crystal & method & electron Schottky barrier [eV] \\
\hline
Ru(0001) on top of LiYF$_4$(112) & ML-r²SCAN+rVV10 with HSE06 band edges & 4.2 \\
Cd(0001) on top of BaO-terminated BaTiO$_3$(001) & ML-r²SCAN+rVV10 with HSE06 band edges & 1.4 \\
Ta(110) on top of CdF$_2$(111) & ML-r²SCAN+rVV10 with HSE06 band edges & 0.2 \\
NiAl(110) on top of LaInO$_3$(100) & ML-r²SCAN+rVV10 with HSE06 band edges & 1.2 \\
W(110) on top of Ta$_2$O$_5$(100) & ML-r²SCAN+rVV10 with HSE06 band edges & 1.1 \\
Ag(111) on top of rutile-type GeO$_2$(110) & ML-r²SCAN+rVV10 with HSE06 band edges & 0.3 \\
Rh(001) on top of ZnO(11−20) & ML-r²SCAN+rVV10 with HSE06 band edges & 0.4 \\
RuAl(110) on top of NaF(110) & ML-r²SCAN+rVV10 with HSE06 band edges & 3.0 \\